Output of a DFT surrogate for possibly hypothetical materials (not calculations)

ML-r²SCAN+rVV10 predicts that amorphous P4Se79Te17 (remark: a learned potential made the glass) has a modulus of elasticity in tension of 13.5 GPa.

ML-r²SCAN+rVV10 gives amorphous Si₀.₉₇Ba₀.₀₃O₁.₉₇ (remark: a learned potential made the glass) a modulus of elasticity in tension of 66 GPa.

ML-r²SCAN+rVV10 gives amorphous Ge₄₂In₃₅Te₂₃ (remark: a learned potential made the glass) a modulus of elasticity in tension of 47.5 GPa.

ML-r²SCAN+rVV10 gives amorphous Ni76Hf17Si7 oxide (remark: a learned potential made the glass) a modulus of elasticity in tension of 112 GPa.

ML-r²SCAN+rVV10 gives amorphous Ge₄₇Se₂₀Si₁₉Te₁₄ (remark: a learned potential made the glass) a modulus of elasticity in tension of 48.8 GPa.

ML-r²SCAN+rVV10 gives amorphous SiAlOxNy (Si:Al = 75:25, O:N = 58:42) (remark: a learned potential made the glass) a modulus of elasticity in tension of 157 GPa.

ML-r²SCAN+rVV10 gives amorphous Ge19Si28Se53 (remark: a learned potential made the glass) a modulus of elasticity in tension of 24.6 GPa.

ML-r²SCAN+rVV10 gives amorphous Si₀.₈₃Sr₀.₀₉Al₀.₀₈O₁.₈₇ (remark: a learned potential made the glass) a modulus of elasticity in tension of 67 GPa.